Machine-learning estimates, not calculations

* hexagonal La2O3 [P-3m1], C interstitial next to the Re_La substitutional defect: estimated HSE06 (remark: shallow levels aren't counted) E(+1/0) − E_VBM 3.22 eV
* cubic Y2O3 [Ia-3], C substituting for O next to Si substituting for Y: ML-estimated HSE06 (remark: shallow levels aren't counted) (+5/+3) level measured from the valence band maximum 2.35 eV
* 4H-SiC, F_C-Zn_C pair: surrogate HSE06 (remark: shallow levels aren't counted) energy of the 0/-1 transition above the valence band top 1.81 eV
* θ-Al2O3 [C2/m], K_Al-H_i complex: surrogate HSE06 (remark: shallow levels aren't counted) (0/-1) level measured from the valence band maximum 1.41 eV
* HfO2 [Pca21], Ag atom occupying a Hf site next to In on the Hf site: ML-estimated HSE06 (remark: shallow levels aren't counted) +1/0 level, VBM-referenced 0.52 eV
* HfZrO4 [Pc], Ta on Hf's site next to Zn on Zr's site, an ordered alloy: estimated HSE06 (remark: shallow levels aren't counted) transition level above valence band (0/-1) 1.07 eV
* α-quartz SiO2, N_O-Si_O pair: ML-predicted HSE06 (remark: shallow levels aren't counted) E(0/-1) − E_VBM 4.65 eV
* orthorhombic Si2N2O, Zr substituting for Si directly beside the I-on-O substitution: estimated HSE06 (remark: shallow levels aren't counted) ε(+1/-1) − E_V 4.5 eV
* tetragonal rutile SnO2, C on Sn's site next to Ga on O's site: ML-predicted HSE06 (remark: shallow levels aren't counted) ε(+3/+1) referenced to the valence band edge 1.94 eV
* wurtzite BeO, C on Be's site next to F on O's site: ML-HSE06 (remark: shallow levels aren't counted) transition level above valence band (+1/-1) 6.24 eV
* zinc-blende ZnTe, H interstitial next to Ag at a site normally held by Zn: ML-predicted HSE06 (remark: shallow levels aren't counted) 0/-2 thermodynamic level (from VBM) 1.64 eV
* C [Fd-3m], Be_C substitution paired with Cl on the C site: ML-estimated HSE06 (remark: shallow levels aren't counted) ε(0/-1) above the valence band maximum 3.42 eV
* cubic GaSb, complex of a nickel atom occupying a gallium site and a gallium vacancy: ML-predicted HSE06 (remark: shallow levels aren't counted) transition level for -3/-4 relative to the VBM 0.72 eV
* wurtzite AlN, complex of magnesium on the aluminum site and a Co_i interstitial: ML-predicted HSE06 (remark: shallow levels aren't counted) (+2/+1) level measured from the valence band maximum 0.67 eV
* rutile TiO2 [P42/mnm], Lu_Ti-H_i pair: ML-predicted HSE06 (remark: shallow levels aren't counted) transition level above valence band (+1/0) 0.34 eV
* bixbyite In2O3, complex of a Nb_In substitution and rhenium at an indium site: estimated HSE06 (remark: shallow levels aren't counted) +3/+2 level relative to the VBM 2.23 eV